Estimated by a model fitted to DFT

wurtzite ZnO, Mg substituting for Zn with P on the Zn sublattice as its nearest neighbour
functional: estimated HSE06
binding energy for Mg_Zn(0) + P_Zn(+1) → Mg_Zn–P_Zn(+1): 0.12 eV

diamond cubic Si in Fd-3m, Be on Si's site next to interstitial vanadium (V, which isn't a vacancy)
functional: surrogate HSE06
Eb (Fermi energy at mid-gap, positive means attraction): 1.9 eV

α-Al2O3, substitutional Nb on the Al sublattice diffusing with a Al vacancy in charge state -1
functional: estimated r2SCAN
migration enthalpy: 2.72 eV

alpha-quartz SiO2 in P3221, calcium replacing a silicon atom next to germanium in place of one silicon atom
functional: ML-HSE06
pair binding energy at total charge 0: 0.44 eV

polar orthorhombic HfO2, Y-on-Hf substitution in the first coordination shell of an extra Na atom between lattice sites
functional: surrogate HSE06
binding energy (Fermi level at the conduction band's bottom): 0.14 eV

diamond, Te on the C site paired with a Ni_i interstitial
functional: ML-predicted HSE06
binding energy associated with Te_C(+2) + Ni_i(0) → Te_C–Ni_i(+2): 0.43 eV

zinc-blende GaAs in F-43m, complex of the F_As substitutional defect and the N-on-As substitution at nearest-neighbour separation
functional: ML-HSE06
binding energy (Fermi level at the conduction band's bottom): 0.46 eV

h-BN in P63/mmc, nearest-neighbor pair of a Cu interstitial and Li on the B site
functional: estimated HSE06
binding energy for E_F pinned at the valence band's top: 1.71 eV

α-Ge, 1NN complex of interstitial Be with C at a site normally held by Ge
functional: surrogate HSE06
neutral-state association energy: 0.95 eV

Hf0.5Zr0.5O2 in hafnia's polar orthorhombic form, with Hf and Zr in alternate (001) planes, B on Zr's site next to Ti on Hf's site
functional: estimated HSE06
remark: shallow levels aren't counted
thermodynamic charge transition level (-3/-4) from the valence band: 5.56 eV

rutile GeO2 in P42/mnm, nearest-neighbour configuration of the Nb-on-Ge substitution and a single F atom replacing O
functional: surrogate HSE06
energy released by the reaction F_O(+1) + Nb_Ge(+1) → F_O–Nb_Ge(+2): -0.4 eV

InP, Re_int carrying total charge +1, zinc-blende
functional: ML-r2SCAN
migration barrier: 1.19 eV

4H-SiC, Ag on Si's site next to Sc on Si's site
functional: ML-HSE06
remark: shallow levels aren't counted
transition level below conduction band (-1/-2): 1.86 eV

β-Si3N4, Sc atom occupying a Si lattice site next to a vanadium interstitial
functional: ML-predicted HSE06
E_b (> 0 is attractive) for E_F at the VBM: 1.23 eV

CuAu-I ordered InGaAs2 in P-4m2, In_As-Mg_Ga complex, an ordered alloy
functional: ML-estimated HSE06
association energy for In_As(0) + Mg_Ga(-1) → In_As–Mg_Ga(-1): 0.22 eV

monoclinic ZrO2, Sn-on-Zr substitution next to the La-on-Zr substitution
functional: surrogate HSE06
binding energy of the complex formed via La_Zr(-1) + Sn_Zr(-2) → La_Zr–Sn_Zr(-3): -0.17 eV

beta-Ga2O3 in #12, interstitial vanadium adjacent to interstitial hydrogen
functional: ML-estimated HSE06
binding energy Eb (energy released on pairing) for H_{i}⁺¹ + vanadium_{i}⁺² ⇌ (H_{i}-vanadium_{i})⁺³: -0.59 eV

wurtzite BeO, Na replacing a Be atom next to a vacant Be site
functional: ML-HSE06
pair binding energy for a Fermi level at the valence band's top: 1.67 eV

wurtzite AlN, Sc on the Al sublattice adjacent to the Al interstitial
functional: ML-estimated HSE06
binding energy (positive if they attract) (between neutral defects): 0.86 eV

wurtzite GaN, F at a site normally held by N and a single Ni interstitial side by side
functional: ML-predicted HSE06
remark: shallow levels aren't counted
transition level above valence band (+3/+2): 0.38 eV

bixbyite In2O3, vacancy of In next to interstitial Na
functional: surrogate HSE06
binding energy (positive if they attract) (v_In(0) + Na_i(+1) → v_In–Na_i(+1)): 0.83 eV

ZnS, Li(i) carrying total charge +1, zinc-blende
functional: ML-estimated r2SCAN
migration energy: 0.62 eV

zinc-blende CdTe in F-43m, W substituting for Cd beside a Ca_Cd substitution
functional: surrogate HSE06
binding energy (positive if they attract) (Ca_Cd(0) + W_Cd(+1) → Ca_Cd–W_Cd(+1)): 0.1 eV

hexagonal La2O3, first-neighbour pair formed by Li occupying one La site and the Nb-on-La substitution
functional: estimated HSE06
binding energy associated with Li_La(-2) + Nb_La(-2) → Li_La–Nb_La(-4): -0.14 eV

bixbyite Y2O3, complex of Zn at an Y site and an O vacancy
functional: ML-estimated HSE06
binding energy (positive if they attract) (Zn_Y(0) + v_O(+2) → Zn_Y–v_O(+2)): 1.21 eV

InGaZnO4 in P2/m, complex of interstitial O and a single Ga vacancy at nearest-neighbour separation, an ordered alloy
functional: ML-HSE06
complex binding energy for total charge -1: 2.01 eV

zinc-blende SiGe in F-43m, O atom occupying a Si site next to P replacing a Si atom, an ordered alloy
functional: estimated HSE06
fixed-charge binding energy (q = -1): 0.97 eV

sinoite (Si2N2O), nearest-neighbour configuration of the Ga_Si substitutional defect and Sr occupying one Si site
functional: ML-estimated HSE06
complex binding energy with E_F at mid-gap: -1.17 eV